Au2 Co5 Sb12 Y6 (space group Immm) / ML-r2SCAN / formation enthalpy: -0.62 eV per atom
InP/In0.125Al0.875As0.5625Sb0.4375 heterojunction, pseudomorphic on In0.6875Ga0.3125As(001) / ML-HSE06 + spin-orbit coupling (remark: this method failed a lab check) / CBO (In0.125Al0.875As0.5625Sb0.4375 relative to InP): 0.67 eV
Cmce FeSi2(110) on I-42d CuBSe2(101) / ML-r2SCAN+rVV10 (remark: this method failed a lab check) / work of separation (WoS): 1.69 J m⁻²
SrCaB2O5 (space group P21/c), interstitial Mg, in the growth that favours it most / ML-r2SCAN with HSE06 band edges (remark: further charges may be stable) / defect formation energy E^f for a mid-gap Fermi level: 1.72 eV
ZrO2–crystalline Ta3TiN4 interface / ML-r2SCAN (remark: a learned potential made the glass) / unrelaxed interfacial separation energy per unit area: 1.92 J m⁻²
P-6m2 InSe(0001) on Pa-3 MgTe2(110) / ML-r2SCAN+rVV10 with HSE06 band edges / VBO (InSe relative to MgTe2): -0.31 eV
Al3 Ge1 Mg1 N5 (space group C2221), (Ge_N + N_Ge) defect complex, charge: 0 / ML-r2SCAN / defect formation energy E_form of a closely spaced antisite pair: 7.81 eV
amorphous Zn41Sn34In25 oxide / ML-r2SCAN+rVV10 (remark: a learned potential made the glass) / modulus of elasticity in tension: 111 GPa
Hf10Ni12Sn3P9 (space group Iba2) / ML-r2SCAN / bulk modulus B: 172 GPa
Ag5 Cu2 (space group C2/c), (13-1) surface plane / ML-r2SCAN / E_surf: 1.05 J m⁻²
AlAs/Al0.6875Ga0.3125As0.8125Sb0.1875 heterojunction, pseudomorphic on AlAs(001) / ML-HSE06 + spin-orbit coupling (remark: this method failed a lab check) / VBO (AlAs relative to Al0.6875Ga0.3125As0.8125Sb0.1875): -0.56 eV
Al0.5625Ga0.4375N/In0.125Al0.8125Ga0.0625N heterojunction, pseudomorphic on In0.0625Al0.6875Ga0.25N(0001) / ML-HSE06 + spin-orbit coupling (remark: this method failed a lab check) / CBO (In0.125Al0.8125Ga0.0625N relative to Al0.5625Ga0.4375N): -0.15 eV